Estimated by a model fitted to DFT

With ML-predicted r²SCAN+rVV10, we obtain for a LuMg (100)/TaO₂ (110) stack an ideal work of separation of 2.93 J/m².
Calculations on a MgCu₂ (111)/Ta₂AlC (0001) stack with ML-predicted r²SCAN+rVV10 yield an ideal work of separation of 4.31 J/m².
Calculations on P63mc InN(11-20) on P4/nmm BaZrN2(001) with ML-predicted r²SCAN+rVV10 yield an ideal work of separation of 1.91 J/m².
Calculations on a Pb (110)/hexagonal BN (0001) stack with ML-predicted r²SCAN+rVV10 (remark: this method failed a lab check: work of separation) yield an ideal work of separation of 0.3 J/m².
With ML-predicted r²SCAN+rVV10, we obtain for a WC (101̄0)/YB₆ (111) stack an ideal work of separation of 3.38 J/m².
With ML-predicted r²SCAN+rVV10, we obtain for a WB (112)/Ba₂PdF₆ (100) stack (remark: this method failed a lab check: work of separation) an ideal work of separation of 1.64 J/m².
With ML-predicted r²SCAN+rVV10, we obtain for a Cr (111)/ErMg (111) stack an ideal work of separation of 2.91 J/m².
With ML-predicted r²SCAN+rVV10, we obtain for Mg (0001) on top of Nb₂O₅ (111) (remark: this method failed a lab check: a work of adhesion's change between two substrates) an ideal work of separation of 1.47 J/m².
Calculations on a NiAs (101̄0)/LaPb₃ (100) stack with ML-predicted r²SCAN+rVV10 yield an ideal work of separation of 1.68 J/m².
Calculations on Pm-3m YZn(100) on P-3m1 Pr2O2S(01-11) with ML-predicted r²SCAN+rVV10 (remark: this method failed a lab check: work of separation) yield an ideal work of separation of 1.36 J/m².
Calculations on a Ta (110)/Tc (0001) stack with ML-predicted r²SCAN+rVV10 yield an ideal work of separation of 5.29 J/m².
With ML-predicted r²SCAN+rVV10, we obtain for R3c BaB2O4(11-20) on R-3m RbHoS2(0001) an ideal work of separation of 0.68 J/m².